Neural-network predictions for known or invented materials

ML-r²SCAN+rVV10 gives Sn6Te4AsO [P-4m2, No. 115] a Drude plasma frequency of 3.3 eV.
ML-r²SCAN+rVV10 with HSE06 band edges predicts that P63/mmc Sr(10-10) on R-3 CaSnO3(0001) (remark: this method failed a lab check) has an n-type Schottky barrier of -0.2 eV.
ML-r²SCAN+rVV10 predicts that non-crystalline Hf0.68Si0.32O1.83N0.12 (remark: a learned potential made the glass) has a Young's modulus of elasticity of 122 GPa.
an ML model of a dielectric-dependent hybrid + SOC predicts that the NaTa0.25Sb0.75O3/BiGaO3 interface on Ba0.5Pb0.5Zr0.25Sn0.75O3(001) (remark: this method failed a lab check) has a valence band offset of NaTa0.25Sb0.75O3 with respect to BiGaO3 of -1.1 eV.
ML-r²SCAN+rVV10 with HSE06 band edges gives cubic HoTl(100) on top of rhombohedral CaMgC2O6(10-14) (remark: this method failed a lab check; 4f levels left out) an n-type Schottky barrier of 1.4 eV.
ML-r2SCAN predicts that Ti dissolved in Rh at 500 K has a free energy of solute segregation to grain boundaries of -0.2 eV.
ML-HSE06 + SOC predicts that the In0.6875Ga0.3125As0.0625P0.9375/In0.625Al0.1875Ga0.1875As interface on InP(110) (remark: this method failed a lab check) has a conduction band offset of In0.625Al0.1875Ga0.1875As with respect to In0.6875Ga0.3125As0.0625P0.9375 of -0.1 eV.
ML-r²SCAN with HSE06's shift gives non-crystalline Bi2O3-SrO (molar ratio 78.6:21.4) (remark: a learned potential made the glass; this method failed a lab check) an estimated Tauc band gap of 2.9 eV.